Learned estimates of DFT results for known or invented materials (not simulated directly):

When Rb3Sn4Cl12 (space group Im-3m) is calculated with ML-r2SCAN+rVV10, the interband ε2 (0.75 eV) is 0.174. When La3YS4 (space group Cmmm) is calculated with ML-r2SCAN+rVV10, the interband ε2 (0.75 eV) is 4.96. We ran ML-r²SCAN on DyCr2Ge2 (space group I4/mmm) and found that its interband ε2 (0.75 eV) is 18.0. We ran ML-r²SCAN on Y2Au4KSi3 (space group P-4m2) and found that its interband ε2 (0.75 eV) is 33.6.